glassy Y–In–O–N (23.1 at.% Y, 18.2 at.% In, 52.3 at.% O and 6.5 at.% N) by ML-r²SCAN with HSE06's shift (remark: a learned potential made the glass; this method failed a lab check) -> predicted Tauc band gap 2.95 eV
Cu(111) on AlF3(01−12) (rhombohedral trifluoride structure) by ML-r²SCAN+rVV10 with HSE06 band edges -> Schottky barrier to the conduction band 2.03 eV
tetragonal CuMnZrSi₂ [I-4m2, tetragonal] by ML-DFT-r2SCAN -> bare plasma frequency ω_pl 2.91 eV
Mg2GeO5 [P-1], (111) surface by ML-DFT-r2SCAN -> surface energy 1.06 J m-2
monoclinic Cr₅S₈ [C2/m, monoclinic] by ML-DFT-r2SCAN -> incompressibility 68 GPa
glassy SnTe (atomic ratio Sn:Te = 16:84) by ML-r²SCAN+rVV10 (remark: a learned potential made the glass) -> energy of formation ΔE_f 0.04 eV/atom
tetragonal CuKO₂(310) surface [P4/mbm, tetragonal] by ML-DFT-r2SCAN -> ionization potential (IP) 4.54 eV
Ti [P63/mmc], dilute Ni solute by ML-DFT-r2SCAN -> enthalpy of solution from the pure element 0.26 eV
cubic VN(100) on top of α-GaGeTe(0001) by ML-r²SCAN+rVV10 (remark: this method failed a lab check) -> interfacial work of separation 0.46 J m-2
tetragonal ZnAgSc₂ [P4/mmm, tetragonal], neutral zinc vacancy (V_Zn), Zn-rich limit by ML-DFT-r2SCAN -> formation enthalpy 1.82 eV
trigonal YGeAsO₆(10-11) surface [P-31c, trigonal] by ML-DFT-r2SCAN -> surface energy 1.24 J m-2
interface of Na₀.₅Ag₀.₅NbO₃ with Ba₀.₅Ca₀.₅SnO₃ grown on K₀.₅Ag₀.₅TaO₃(001) by an ML model of a dielectric-dependent hybrid with spin–orbit coupling (remark: this method failed a lab check) -> conduction band discontinuity ΔE_c (positive if higher in the second layer) 0.47 eV
tetragonal Ba₈P₅At [I-4, tetragonal], barium vacancy (V_Ba) by ML-DD-RSH-CAM (remark: further charges may be stable) -> (0/+) defect level above the top of the valence band 0.33 eV
tetragonal TiTl₄O₄ [P4/mbm, tetragonal], thallium vacancy (V_Tl) by ML-r²SCAN with HSE06 band edges (remark: further charges may be stable) -> (-/0) defect level above the top of the valence band 0.28 eV
(NH4)2HAsO4 [P21/c], (010) surface by ML-r²SCAN+rVV10 -> ionization potential (IP) 6.41 eV
glassy Ta–Hf–Si–O (23.8 at.% Ta, 4.4 at.% Hf, 1.2 at.% Si and 70.6 at.% O) by ML-r²SCAN with HSE06's shift (remark: a learned potential made the glass; this method failed a lab check) -> predicted Tauc band gap 4.73 eV
As2TeSe2 [R-3m] by ML-HSE06+D3 -> ε_inf 31.2
orthorhombic SnSrO₃(001) surface [Cmcm, orthorhombic] by ML-r²SCAN+rVV10 -> surface energy 1.48 J m-2
amorphous La33As32Ta30Ti5 oxide by ML-DFT-r2SCAN (remark: a learned potential made the glass) -> predicted E_gap (incl. tail states) 3.72 eV
trigonal BaMg₂As₂(0001) on top of cubic KMnF₃(100) by ML-r²SCAN+rVV10 (remark: this method failed a lab check) -> interfacial work of separation 1.26 J m-2
tetragonal VTaMgO₆ [P4₂nm, tetragonal] by ML-DFT-r2SCAN -> direction-averaged phonon thermal conductivity of the isotopically pure crystal at 300 K from the Boltzmann transport equation with r2SCAN 3.7 W/m-K
bilayer ZnGa₂Se₄ by ML-r²SCAN+rVV10 (remark: this method failed a lab check) -> work of adhesion 0.302 J m-2
V21Bi14Ru5 [P-1], (-112) surface by ML-RPBE -> RPBE E_ad(OH) -1.10 eV
monoclinic Ra₂SiSe₂Te₂ [P2₁/m, monoclinic] by ML-DFT-HSE06 -> ε_inf 5.36